Properties predicted by machine learning for possibly hypothetical materials (not first-principles results):

When Li2SiTe4Tl2 [P42/mcm] is calculated with ML-HSE06, the estimated band gap is 1.12 eV.
When the Tl(0001)/MgO(110) interface is calculated with ML-r2SCAN+rVV10 with HSE06 band edges, the electron barrier is 3.07 eV.
When β-Al1.25In0.5Ga0.25O3/β-Al1.5In0.5O3 on β-Al0.25Ga1.75O3(010) is calculated with an ML model of a dielectric-dependent hybrid + spin-orbit coupling (remark: this method failed a lab check), the electron barrier from the first layer into the second is 0.43 eV.
We ran ML-r2SCAN on a Bi contact to GaP(001) and found that its interface energy is 0.79 J/m².
We ran ML-r2SCAN on a film of YZr on HfO2, with 2 O/nm² at the interface (remark: a learned potential made the glass; this method failed a lab check) and found that its effective work function is 3.34 eV.
When Au6SZn2(301) [P42/mnm] is calculated with ML-r2SCAN, the adsorption energy of H by r2SCAN is -0.04 eV.
When hcp Tl(0001)/triclinic In4Sn3O12(01-1) is calculated with ML-r2SCAN+rVV10 with HSE06 band edges (remark: this method failed a lab check), the electron barrier is -0.37 eV.
When rhombohedral Ca2AsI(10-14) grown on rhombohedral KTbS2(10-14) is calculated with ML-r2SCAN+rVV10 (remark: this method failed a lab check), the work of separation is 0.76 J/m².
We ran ML-r2SCAN with hybrid band edges on Ho2O3 on top of GaN (remark: a learned potential made the glass; this method failed a lab check; 4f levels left out) and found that its electron barrier is 1.23 eV.
We ran ML-r2SCAN with HSE06 band edges on interstitial La in La2MoO6 [I41/acd] (in the growth that favours it most) (remark: further charges may be stable) and found that its formation energy with Fermi level in mid gap is 1.92 eV.
When Ge3V5(10-10) [P63/mcm] is calculated with ML-r2SCAN, the work function is 4.82 eV.
When a film of Zr3Nb on SiO2 is calculated with ML-r2SCAN (remark: a learned potential made the glass; this method failed a lab check), the effective work function is 3.68 eV.